In place of calculations or measurements, all entries below give a machine-learned model's estimate of what the named method would yield. Some random noise has been added.

If ML-estimated r2SCAN+rVV10 is used for Al(111)/SnO2(110) (rutile structure) with B at a coverage of 0.17 ML between film and substrate (remark: this method failed a lab check: a work of adhesion's change between two substrates), the resulting work of separation is 1.8 J/m².
ML-estimated r2SCAN+rVV10 predicts the relaxed work of separation (impurity left on the energetically preferred surface) for Pd(111) deposited over an amount of N equivalent to 0.57 ML on ζ-Fe2N-type Mo2C(101) (remark: this method has passed no lab check, and failed one on pairs that react) to be 2.0 J/m².
The separation energy per unit area (after relaxation, impurity kept on the side that minimizes the energy) obtained with ML-estimated r2SCAN for the Sc(0001)/B-ended HfB2(0001) (aluminium diboride structure) stack with N at 0.57 monolayer coverage between the layers (remark: not checked against measurements) is about 3.1 J/m2.
If ML-estimated r2SCAN is used for Nb(110) bonded to lithium niobate-type LiTaO3(10-10) with an amount of Al equivalent to 0.39 ML in between (remark: not checked against measurements), the resulting relaxed work of separation is about 1.3 J/m2.
At the ML-estimated r2SCAN+rVV10 level, the relaxed work of adhesion for Hf-ended SrHfO3(101) (orthorhombic perovskite structure) coated with NiAl(110), with an amount of B equivalent to 0.67 ML at the boundary (remark: this method failed a lab check: a work of adhesion's change between two substrates) is 2.0 J/m2.
